A fitted model's guesses (not first-principles results)

Q: What does ML-r2SCAN on a learned potential's paths give for Ga migration by the vacancy mechanism in Ga (Fm-3m) (path: the easiest)?
A: The migration barrier E_m is 0.22 eV.

Task: estimate the ML-HSE06 on a learned potential's paths result for Mg_i diffusion in monoclinic Mg6Ta4H2O17 (C2/c) (ion charge: 2, path: the easiest).
Answer: migration barrier E_m 1.25 eV

Task: estimate the ML-r2SCAN+U on a learned potential's paths result for Fe vacancy hopping in ludwigite-type NiCoFeO2(BO3) (ion charge: 2, path: the easiest).
Answer: migration barrier E_m 1.51 eV

Task: estimate the ML-r2SCAN on a learned potential's paths result for Mn_i diffusion in orthorhombic Pd2MnSn (Pmma) (path: the easiest).
Answer: migration barrier E_m 0.62 eV

Task: estimate the ML-r2SCAN on a learned potential's paths result for Cu migration by the vacancy mechanism in NbCu3 (Pm-3m) (path: the easiest).
Answer: migration barrier E_m 0.66 eV

Q: What does ML-r2SCAN on a learned potential's paths give for Te_i diffusion in triclinic Mg2SnTe3 (P-1) (path: the easiest)?
A: The migration barrier E_m is 0.36 eV.

Task: estimate the ML-HSE06 on a learned potential's paths result for H migration by the vacancy mechanism in LiCl·H2O (Cmcm) (charge: 1, path: the easiest).
Answer: migration barrier E_m 0.27 eV

Task: estimate the ML-HSE06 on a learned potential's paths result for Ba vacancy hopping in tetragonal Ba3Sr3Sn2O10 (I4/mcm) (ion charge: 2, path: the easiest).
Answer: migration barrier E_m 1.47 eV

Task: estimate the ML-HSE06 on a learned potential's paths result for Na_i diffusion in orthorhombic NaCa2ScO4 (Cmmm) (ion charge: 2, path: the easiest).
Answer: migration barrier E_m 0.25 eV

Task: estimate the ML-HSE06 on a learned potential's paths result for Ge vacancy hopping in orthorhombic CuGePSe (Pca21) (ion charge: 2, path: the easiest).
Answer: migration barrier E_m 1.04 eV

Task: estimate the ML-r2SCAN on a learned potential's paths result for C migration by the interstitial mechanism in AlInC4 (P21/m) (path: the easiest).
Answer: migration barrier E_m 0.87 eV

Q: What does ML-r2SCAN+U on a learned potential's paths give for O migration by the interstitial mechanism in LaSiO3 (Pnma) (charge: -2, path: the easiest)?
A: The migration barrier E_m is 0.51 eV.

Q: What does ML-HSE06 on a learned potential's paths give for Ca migration by the vacancy mechanism in SrCa2O3 (Immm) (charge: 3, path: the easiest)?
A: The migration barrier E_m is 1.69 eV.

Q: What does ML-HSE06 on a learned potential's paths give for Nb migration by the vacancy mechanism in FeNb4 (C2/c) (path: the easiest)?
A: The migration barrier E_m is 0.63 eV.

Q: What does ML-r2SCAN on a learned potential's paths give for O vacancy hopping in rhombohedral SrTiO3 (R3m) (ion charge: -2, path: the easiest)?
A: The migration barrier E_m is 0.47 eV.

Q: What does ML-r2SCAN on a learned potential's paths give for B_i diffusion in hexagonal Ti7Co6B8 (P6/m) (path: the easiest)?
A: The migration barrier E_m is 1.25 eV.